Approximate values: calculated results with some random noise added.

As for Ta on Hf's site next to interstitial H in HfO2 (Pca21), the (-/2-) charge transition level below the CBM with approximate HSE06 hybrid DFT comes out at about 0.7 eV.
The approximate HSE06 hybrid DFT prediction for the (2-/4-) charge transition level below the CBM of a Ca substitutional on Hf next to a Mg substitutional on Hf (Ca(Hf)–Mg(Hf)) in monoclinic hafnium oxide (remark: the host may rearrange around Ca_Hf–Mg_Hf(-2); Ca_Hf–Mg_Hf(-4) may not be converged) is 3.46 eV.
For a system consisting of Ba on Hf's site next to interstitial Cu in monoclinic HfO2 (P21/c), the approximate HSE06 hybrid DFT (+/0) charge transition level below the CBM is 4.4 eV.
We consider an Y substitutional on La next to the O self-interstitial (Y(La)–Oᵢ) in hexagonal lanthanum oxide (P-3m1), for which the approximate HSE06 hybrid DFT (0/2-) charge transition level below the CBM is about 2.86 eV.
Next is a N substitutional on O next to the Ga self-interstitial (N(O)–Gaᵢ) in beta-gallium oxide (remark: N_O–Ga_i(+4) may not be converged), where approximate HSE06 hybrid DFT puts the (4+/2+) charge transition level below the CBM at about 3.63 eV.
For a system consisting of a Mg substitutional on Al next to an interstitial Cu atom (Mg(Al)–Cuᵢ) in α-alumina (R-3c) (remark: Mg_Al–Cu_i can rearrange into a lower defect), the approximate HSE06 hybrid DFT (+/0) charge transition level below the CBM is about 4.99 eV.
With exchange and correlation described by approximate HSE06 hybrid DFT, the (+/0) charge transition level below the CBM for a Mg substitutional on Sc (Mg(Sc)) in cubic scandium oxide (Ia-3) (remark: the host may rearrange around Mg_Sc(+1)) is about 4.96 eV.
